About these data: all values are estimated by a machine-learned model of the named method and are neither calculated nor measured. Some random noise has been added.

If you need the interfacial work of separation for Nb(110) in contact with FeB-type HfSi(210) across an interface containing 8.5e14 F atoms per square centimetre (remark: this method has passed no lab check, and failed one on pairs that react), surrogate r2SCAN+rVV10 gives 1.22 J/m².
Our surrogate r2SCAN estimate of the interface segregation energy (lowest-energy interface site minus semiconductor bulk site) for the Sr/Si(001) interface with one S atom in an interstitial position (remark: an idealized interface) is -6.4 eV.
When NiAl(110) on FeB-type ZrSi(111) with Mn at a dose of 1.3e15 cm^-2 where the two meet (remark: this method has passed no lab check, and failed one on pairs that react) is treated with surrogate r2SCAN+rVV10, the relaxed adhesion energy (work per area to split the interface, minimized over which surface keeps the impurity) is about 3.9 J/m².
Here the relaxed adhesion energy (work per area to split the interface, minimized over which surface keeps the impurity) for Cd(0001) bonded to scheelite-type BaWO4(001) with H at a dose of 1.1e15 cm^-2 in between (remark: not checked against measurements) is given by surrogate r2SCAN as about 0.0 J/m².
What does surrogate r2SCAN give for the work of separation (relaxed, with the impurity staying on whichever surface gives the lower energy) of Ir(111) on V-ended aluminium diboride-type VB2(0001) with 13.0 Cl atoms per square nanometre where the two meet (remark: not checked against measurements)? about 0.1 J/m².
